Estimated by a model fitted to DFT

{"compound": "P63/mmc Ru(0001) on I-42d AgGaSe2(101)", "method": "ML-r²SCAN+rVV10", "remark": "this method failed a lab check: work of separation", "ideal work of separation (W_sep) [J/m^2]": 2}
{"compound": "Ir2P(110) [Fm-3m] on top of Nb3Al2C(110) [P4_132]", "method": "ML-r²SCAN+rVV10", "ideal work of separation (W_sep) [J/m^2]": 4.5}
{"compound": "LaRu2(100) [Fd-3m] on top of Cr5B3(101) [I4/mcm]", "method": "ML-r²SCAN+rVV10", "ideal work of separation (W_sep) [J/m^2]": 4.8}
{"compound": "TbZn(110) [Pm-3m] on top of CuInSe2(110) [I-42d]", "method": "ML-r²SCAN+rVV10", "remark": "this method failed a lab check: work of separation", "ideal work of separation (W_sep) [J/m^2]": 1.7}